Machine-learning estimates, not calculations

GaSb(111)B with a PbF$_{2}$(111) overlayer
functional: estimated r²SCAN+rVV10
work of separation: 0.4 J/m²

ZrRu(110) with a Tb(0001) overlayer
functional: estimated r²SCAN+rVV10
work of separation: 3.3 J/m²

HfB$_{2}$(0001) with a Sc$_{3}$InN(111) overlayer
functional: estimated r²SCAN+rVV10
work of separation: 5.6 J/m²

SrBi$_{2}$Ta$_{2}$O$_{9}$(100) with a CoSi$_{2}$(110) overlayer
functional: estimated r²SCAN+rVV10
remark: this method failed a lab check: work of separation
work of separation: 2 J/m²

Fm-3m Rb2Se(111) on Fm-3m Rb2S(111)
functional: estimated r²SCAN+rVV10
work of separation: 0.4 J/m²

Ir(111)–Si-terminated Mo$_{3}$Si(110) interface
functional: estimated r²SCAN+rVV10
remark: this method has passed no lab check, and failed one on pairs that react
work of separation: 4.9 J/m²

Er(0001) with a Pr(0001) overlayer
functional: estimated r²SCAN+rVV10
work of separation: 2.2 J/m²

Ti$_{3}$AlC$_{2}$(0001) with a Cr$_{3}$C(010) overlayer
functional: estimated r²SCAN+rVV10
work of separation: 5.3 J/m²

CuZn(110)–tungsten carbide-type TaN(10$\bar{1}$0) interface
functional: estimated r²SCAN+rVV10
remark: this method has passed no lab check, and failed one on pairs that react
work of separation: 1.8 J/m²

RuGa$_{2}$(111) with a LaCuOSe(101) overlayer
functional: estimated r²SCAN+rVV10
work of separation: 1.1 J/m²

Pb(111) with a Pt$_{2}$Ge$_{3}$(100) overlayer
functional: estimated r²SCAN+rVV10
work of separation: 2 J/m²

GaPO$_{4}$(10$\bar{1}$2) with a Sr$_{4}$P$_{2}$O(001) overlayer
functional: estimated r²SCAN+rVV10
work of separation: 1.7 J/m²

Im-3m Cr(100) on Fd-3m LuRh2(100)
functional: estimated r²SCAN+rVV10
work of separation: 4 J/m²

P3121 AlAsO4(01-12) on P2/c MgWO4(010)
functional: estimated r²SCAN+rVV10
work of separation: 1 J/m²

P-3m1 SrZn2P2(0001) on P63/mmc CaIn2P2(0001)
functional: estimated r²SCAN+rVV10
work of separation: 1.3 J/m²

LiCoO₂(101̄4)/KMgH₃(100)
functional: estimated r²SCAN+rVV10
work of separation: 0.8 J/m²

KMgF$_{3}$(100) with a RbO(001) overlayer
functional: estimated r²SCAN+rVV10
work of separation: 0.3 J/m²

Hf(0001) with a CrB$_{4}$(100) overlayer
functional: estimated r²SCAN+rVV10
work of separation: 5.9 J/m²

TbTe(100) with a LaPd$_{3}$(110) overlayer
functional: estimated r²SCAN+rVV10
work of separation: 1.9 J/m²

SrHg(110) with a LaCu$_{2}$(10$\bar{1}$1) overlayer
functional: estimated r²SCAN+rVV10
work of separation: 1.5 J/m²

cubic CuI(110) with a ZnSe$_{2}$(110) overlayer
functional: estimated r²SCAN+rVV10
work of separation: 0.5 J/m²

Li(100) with a Ni(110) overlayer
functional: estimated r²SCAN+rVV10
work of separation: 2.7 J/m²

Ta$_{2}$GaC(0001) with a Cu$_{3}$Al(021) overlayer
functional: estimated r²SCAN+rVV10
work of separation: 4.2 J/m²

P6/mmm AlB2(0001) on I4/mcm Co2B(101)
functional: estimated r²SCAN+rVV10
work of separation: 4.4 J/m²